Neural-network predictions for real and hypothetical materials (not calculations):

La3AgPbSe7 in P63 by ML-r²SCAN => r2SCAN gap without the coupling 1.05 eV